Within an ML model of a dielectric-dependent hybrid with spin–orbit coupling, the La0.5Bi0.5Al0.75Sc0.25O3/PbSn0.5Ti0.5O3 interface on PbSnO3(001) (remark: this method failed a lab check) is found to have a barrier height for holes going from La0.5Bi0.5Al0.75Sc0.25O3 to PbSn0.5Ti0.5O3 of -0.6 eV.